Surrogate-model predictions.

La3ScS6 (P21/m) by ML-r2SCAN+rVV10 → G-modulus 32 GPa
Co3NiSi4 (Pm, monoclinic) by ML-DFT (r2SCAN) → G-modulus 112 GPa
RhSnBa (Pbca, orthorhombic) by ML-r2SCAN+rVV10 → G-modulus 20 GPa
Mg3WN4 (I-43m, cubic) by ML-DFT (r2SCAN) → G-modulus 142 GPa
Cs2K4Zn2O5 (P42/mnm, tetragonal) by ML-DFT (r2SCAN) → G-modulus 14 GPa
BaTa5V3PbO12 (Cmmm, orthorhombic) by ML-DFT (r2SCAN) → G-modulus 115 GPa
Ti6C (C2/m) by ML-DFT (r2SCAN) → G-modulus 68 GPa
Tb5Al3 (P63/mcm, hexagonal) by ML-DFT (r2SCAN) → G-modulus 28 GPa
TiTa4W3 (Pmmn) by ML-DFT (r2SCAN) → G-modulus 76 GPa
La2ZnAs2 (C2/m, monoclinic) by ML-r2SCAN+rVV10 → G-modulus 41 GPa
Mg14AgIn (P4/mmm, tetragonal) by ML-DFT (r2SCAN) → G-modulus 20 GPa
Ca4BeSbNCl4 (Pca21) by ML-DFT (r2SCAN) → G-modulus 22 GPa
BaCaAuGe3 (Pc, monoclinic) by ML-DFT (r2SCAN) → G-modulus 34 GPa
Zr4PbSi2 (Cmcm) by ML-DFT (r2SCAN) → G-modulus 65 GPa
Hf2PoRu2S (F-43m, cubic) by ML-DFT (r2SCAN) → G-modulus 53 GPa
PbPTeS2 (C2/m) by ML-r2SCAN+rVV10 → G-modulus 13 GPa
ordered YSb0.25As0.75 (Cmmm, orthorhombic) by ML-r2SCAN+rVV10 → G-modulus 53 GPa
HfSc9Po4As6 (P4mm, tetragonal) by ML-DFT (r2SCAN) → G-modulus 45 GPa
Mn3Nb8Al3Sn3Po (R-3m, rhombohedral) by ML-r2SCAN+rVV10 → G-modulus 63 GPa
CaAgBi2W15Au2 (R3m) by ML-DFT (r2SCAN) → G-modulus 65 GPa
Co5BeB2 (I4/mcm) by ML-DFT (r2SCAN) → G-modulus 112 GPa
CoAl4As4S (R3m) by ML-DFT (r2SCAN) → G-modulus 38 GPa
Mg4HfPd5 (Cmcm, orthorhombic) by ML-DFT (r2SCAN) → G-modulus 33 GPa
Nb2V3Ru (P-3m1, trigonal) by ML-r2SCAN+rVV10 → G-modulus 66 GPa
LaAlTe (Cmcm, orthorhombic) by ML-r2SCAN+rVV10 → G-modulus 31 GPa
Ba3MgO4 (Pmmm, orthorhombic) by ML-DFT (r2SCAN) → G-modulus 38 GPa
Sr6Ru3O14 (P3, trigonal) by ML-DFT (r2SCAN) → G-modulus 28 GPa
SrLa3Pd16Rh8 (I4/mmm, tetragonal) by ML-DFT (r2SCAN) → G-modulus 52 GPa
La2PtSi (P21/m, monoclinic) by ML-DFT (r2SCAN) → G-modulus 25 GPa
Lu2MoO3(SO3)3 (P-1, triclinic) by ML-DFT (r2SCAN) → G-modulus 43 GPa
ZnAl7 (Fm-3m) by ML-DFT (LDA) → G-modulus 44 GPa
LaZnGa6SiNi40As (P63mc, hexagonal) by ML-DFT (r2SCAN) → G-modulus 81 GPa